Learned estimates of DFT results for real and hypothetical materials.

| compound | symmetry | theory | remark | result |
|---|---|---|---|---|
| a-Fe₅₂Co₂₈Sc₂₀ | - | ML-r²SCAN | a learned potential made the glass | mass per unit volume 6.61 g/cm^3 |
| nickel containing dissolved yttrium at 650 kelvin | - | ML-r²SCAN | - | free energy of grain boundary segregation -1.69 eV |
| amorphous hafnium oxide with a crystalline Nb₃TiC₄ overlayer, with 2 O/nm² at the interface | - | ML-r²SCAN | a learned potential made the glass; this method failed a lab check | effective gate work function φ_m,eff 5.13 eV |
| HgCd7Te8 | P1 | ML-HSE06 | - | estimated E_gap 1.35 eV |